At the ML-r2SCAN meta-GGA level, Ca2Mg3Si4 (C2/m) shows a plasma frequency ωp of 2.4 eV.
At the ML-r2SCAN meta-GGA level, a Pd5B2 contact to Si (110), with Te segregated at the interface shows an interfacial energy of 0.2 J m⁻².
According to ML-r2SCAN meta-GGA, TlNdSe2 (R-3m) has a shear modulus G of 23 GPa.
According to ML-r2SCAN meta-GGA, Ca2CuH5 (Ama2) (300 K) has a lattice thermal conductivity without isotope scattering of 5 W m-1 K-1.
According to an ML model of a dielectric-dependent hybrid with spin–orbit coupling, SrHf0.5Ti0.5O3/SrSnO3 on K0.5Na0.5Ta0.25Nb0.75O3(001) (remark: this method failed a lab check) has a conduction band step from SrHf0.5Ti0.5O3 to SrSnO3 of -0.7 eV.
At the ML-HSE06 hybrid DFT level, K2La2NpO6 (P222) shows an estimated Eg of 3.7 eV.
According to ML-r2SCAN meta-GGA, Pt2TeP (P21/c) has a plasma frequency ωp of 3.1 eV.
According to ML-r2SCAN+rVV10, a-Ge16Si49Se35 (at.%) (remark: a learned potential made the glass) has an energy of formation of -0.1 eV atom⁻¹.
At the ML-G0W0 from HSE06 with spin-orbit coupling level, Ca2Zn8Ga7S7N9 (R3m) shows an estimated Eg of 2.6 eV.
According to ML-r2SCAN+rVV10, N10H10O2 (P-1) has a me* of 6 m₀.
According to ML-r2SCAN meta-GGA, NaPS3 (P42/mnm) has a static dielectric constant ε0 of 7.
At the ML-r2SCAN meta-GGA level, Hf3PtGe3 (C2/m) shows a bulk modulus of 158 GPa.
According to ML-r2SCAN with HSE06's shift, a-Ge26Se19S55 (at.%) (remark: a learned potential made the glass; this method failed a lab check) has an estimated E_Tauc of 2.2 eV.
At the ML-r2SCAN+rVV10 level, PdPtTe3 (P21/m) shows a bulk modulus of 63 GPa.
According to ML-r2SCAN+rVV10, the Fm-3m SrO (100)/P-4m2 CdZnTe2 (100) [zincblende (110)] interface, lattice match 2 (remark: this method failed a lab check) has a work of interfacial separation of 0.4 J m⁻².
According to ML-r2SCAN meta-GGA, ZnIr3 (Pm-3m) has an estimated Eg of 0.0 eV.
According to ML-DFT (PBEsol), a (103)-oriented SrLa3In2 surface (P4/mmm) has a work function of 3.1 eV.
According to ML-r2SCAN+rVV10, Sc2TeSe3 (P3m1) has an isotopically pure average lattice thermal conductivity at 300 K (r2SCAN, BTE) of 5 W m-1 K-1.
According to ML-r2SCAN+rVV10, P in dilute solid solution in As (R-3m) has an E_sol relative to the pure solute element of 0.2 eV.
According to ML-r2SCAN meta-GGA, Mg3Zr2In (P4/mmm) has an E_form of -0.1 eV atom⁻¹.
At the ML-r2SCAN+rVV10 level, a-In8Ge23Se69 (at.%) (remark: a learned potential made the glass) shows a Young's modulus (Y) of 17 GPa.
At the ML model of a dielectric-dependent hybrid with spin–orbit coupling level, the interface of SrZrO3 with PbSnO3, strained to PbTiO3 (001) (remark: this method failed a lab check) shows a valence band step from PbSnO3 to SrZrO3 of -0.9 eV.
At the ML-r2SCAN+rVV10 level, P4/nbm BaAl2Te4(100) on R-3c TeO3(11-20) (remark: this method failed a lab check) shows a work of interfacial separation of 1.9 J m⁻².
According to ML-r2SCAN meta-GGA, the (110) surface of Hf4Co2N (Fd-3m) has a surface energy of 2.4 J m⁻².